Surrogate-model predictions

{"formula": "P63/mmc ZrNi3(10-10) on P63/mmc Cr2AlC(0001)", "xc": "ML-estimated r2SCAN+rVV10", "separation work [J/m2]": 5.02}
{"formula": "PdHg(110) on a K2PtCl6(110) substrate", "xc": "ML-estimated r2SCAN+rVV10", "remark": "this method failed a lab check: work of separation", "separation work [J/m2]": 0.41}
{"formula": "I41/amd GdVO4(110) on Pnma Sr2Ge(100)", "xc": "ML-estimated r2SCAN+rVV10", "separation work [J/m2]": 1.1}
{"formula": "V2AlC(0001) on a ZnTe(110) substrate", "xc": "ML-estimated r2SCAN+rVV10", "remark": "this method failed a lab check: work of separation", "separation work [J/m2]": 2.34}
{"formula": "CaAg(010) on a CoGa(111) substrate", "xc": "ML-estimated r2SCAN+rVV10", "separation work [J/m2]": 2.26}
{"formula": "Cu3Ge(100) on a Sn(100) substrate", "xc": "ML-estimated r2SCAN+rVV10", "separation work [J/m2]": 1.57}
{"formula": "Pd(111) on a LaH2(110) substrate", "xc": "ML-estimated r2SCAN+rVV10", "separation work [J/m2]": 3.06}
{"formula": "LiPd(10-11) on a ScPt3(111) substrate", "xc": "ML-estimated r2SCAN+rVV10", "separation work [J/m2]": 3.08}
{"formula": "Mo2B(001) on a LiGa(100) substrate", "xc": "ML-estimated r2SCAN+rVV10", "separation work [J/m2]": 2.75}
{"formula": "tetragonal GeO2(100) on a cubic CdSe(100) substrate", "xc": "ML-estimated r2SCAN+rVV10", "separation work [J/m2]": 0.49}
{"formula": "Mn5Ge3(10-10) on a Pd3Sn(111) substrate", "xc": "ML-estimated r2SCAN+rVV10", "separation work [J/m2]": 2.5}
{"formula": "Fd-3m PrMg2(100) on Pm-3m CoAl(100)", "xc": "ML-estimated r2SCAN+rVV10", "separation work [J/m2]": 3.79}
{"formula": "Pm-3m YB6(111) on R-3m B13C2(0001)", "xc": "ML-estimated r2SCAN+rVV10", "separation work [J/m2]": 3.52}
{"formula": "Os(0001) on a MoSi2(110) substrate", "xc": "ML-estimated r2SCAN+rVV10", "separation work [J/m2]": 5.1}
{"formula": "V(100) on a Ni3Sn4(100) substrate", "xc": "ML-estimated r2SCAN+rVV10", "separation work [J/m2]": 3.79}
{"formula": "Ta2C(10-10) on a VNi3(112) substrate", "xc": "ML-estimated r2SCAN+rVV10", "separation work [J/m2]": 5.51}
{"formula": "NbRu(110) on a CsN3(101) substrate", "xc": "ML-estimated r2SCAN+rVV10", "remark": "this method failed a lab check: work of separation", "separation work [J/m2]": 1.21}
{"formula": "CaS(100) on a Na4OI2(001) substrate", "xc": "ML-estimated r2SCAN+rVV10", "separation work [J/m2]": 0.23}
{"formula": "MoB2(10-14) on a MoSe2(0001) substrate", "xc": "ML-estimated r2SCAN+rVV10", "remark": "this method failed a lab check: work of separation", "separation work [J/m2]": 0.74}
{"formula": "P42/mnm Ti2N(210) on Cmcm LaRh(111)", "xc": "ML-estimated r2SCAN+rVV10", "separation work [J/m2]": 2.89}
{"formula": "BiInO3(010) on a BaSnO3(100) substrate", "xc": "ML-estimated r2SCAN+rVV10", "separation work [J/m2]": 1.45}
{"formula": "TiRu(100) on a LiGa(111) substrate", "xc": "ML-estimated r2SCAN+rVV10", "separation work [J/m2]": 2.87}
{"formula": "AlB2-type YSi2(11-20) on a Gd3BiO3(20-1) substrate", "xc": "ML-estimated r2SCAN+rVV10", "remark": "this method failed a lab check: work of separation", "separation work [J/m2]": 1.34}
{"formula": "ThRh3(110) on a cubic CdS(110) substrate", "xc": "ML-estimated r2SCAN+rVV10", "remark": "this method failed a lab check: work of separation", "separation work [J/m2]": 2.52}